A fitted model's guesses for possibly hypothetical materials (not first-principles results):

When BaNbO2P [P4mm] is calculated with ML-r2SCAN (remark: without LO-TO splitting), the highest optical phonon frequency at Γ is 636 cm⁻¹.

When Nb3MoO8 [P42/mnm] is calculated with ML-r2SCAN (remark: without LO-TO splitting), the highest optical phonon frequency at Γ is 766 cm⁻¹.

We ran ML-r2SCAN on CaSnPa2O7 [Imma] (remark: without LO-TO splitting) and found that its highest optical phonon frequency at Γ is 688 cm⁻¹.

We ran ML-r2SCAN on Sr2LaAlO5 [C2] (remark: without LO-TO splitting) and found that its highest optical phonon frequency at Γ is 788 cm⁻¹.